Estimates, from a fitted model

# ML-estimated compression modulus [gigapascals]; ML-estimated Debye temperature [K]; ML-estimated mean atomic volume [Å³/atom]; ML-estimated formation enthalpy [eV per atom]; ML-estimated thermal conductivity [W/mK]
YF2, 80, 386, 14.7, -3.74, 10.0
Ir5C4, 300, 329, 11.3, 0.19, 21.4
TlFe4S3, 59, 242, 16.7, -0.40, 2.32
GaMnO2, 140, 447, 11.8, -2.02, 12.4
GaAgSiO4, 80, 332, 13.7, -2.18, 2.01
Gd2H5, 76, 365, 11.2, -0.65, 7.5
HgBiO2Cl, 49, 167, 19.0, -1.02, 0.94
Co3S, 160, 382, 11.7, -0.20, 2.76
Ba2.85Cs0.15MoNbO8.5, 68, 314, 15.4, -2.93, 1.04
Cs2Na2Sr2AlF11, 41, 296, 16.6, -3.64, 0.95
Ni3Tl2Se2, 59, 185, 18.5, -0.25, 6.9
YInO2Se, 100, 306, 17.6, -2.51, 5.01
SeAg4O4, 47, 163, 15.1, -0.49, 0.58
antimony sulfochloride (SbSCl) (Pmmn, No. 59), 24, 185, 25, -0.61, 1.34
Mg6InFe3F21, 100, 496, 11.7, -3.30, 3.31
Co2Mo3C0.69O0.31, 290, 425, 12.3, -0.16, 6.0
MnAs4O11, 76, 403, 12.8, -1.53, 4.54
Fe3Ag4S6NO27, 53, 328, 12.8, -1.30, 1.82
Br5NaSn2 (I4/mcm, No. 140), 17, 141, 31, -1.07, 0.441
Nb0.7Mo0.3, 200, 324, 17.2, -0.08, 66
Sr2Hf3Zn2Cl20, 21, 188, 27, -2.13, 0.73
PbBiSe2I, 31, 142, 31, -0.43, 0.471
Pt2P, 210, 204, 15.0, -0.44, 28.7
K4Ba3Se5, 26, 192, 36, -1.81, 1.59